Estimates, from a fitted model

For each compound: ML-estimated highest optical phonon frequency [cm^-1]; ML-estimated polycrystalline bulk modulus [gigapascals]
Al5TlSe0.01S7.99 = 550 28.9
Li2CaH4 = 1200 36.3
MnH4CSN = 2900 20.8
Na2NiC2 = 1700 41.8
Sr2CdMoO6 (space group P21/c) = 800 127
Mn2PBr = 340 37.8
ScSbO4 = 800 201
ZrTl3Ag3GeS7 = 400 36.7
Co3SeO3F (space group No. 160) = 720 110
Cs2RuF6 (space group No. 164) = 600 20.4
CsSeSnN = 750 30.8
Tm3Tl7Ge2S12 = 370 35.9
Ba4Ta14O23 = 660 202
K3TmAs2O8 = 920 52
Na2NiO8W2 (space group P-1) = 920 89
K2Hg3S4 = 340 26.3
NiO2 = 650 75
HfMgO3 = 710 172
ordered Si0.75Ge0.25O2 = 1200 44.6
Mg2As1.3P0.7O7 (space group No. 12) = 1200 111
SrNiI4 = 210 17.8
KTa4O6 = 690 199
EuCu2Se4 = 250 57
Eu2NiO4 = 580 149
Na2SiN2 = 1000 83
Tb9Bi5O5 = 350 75
SiCr4Li8 = 440 32.8
Nd5Ge3N9 = 750 134
Pb0.396Al0.004Sn0.4In0.2Te = 50 37.9
Sr2Cr1.8Re0.2O6 = 730 162
K6Y2Sb2S9 = 350 26.8
Zn3Al2N4 = 770 170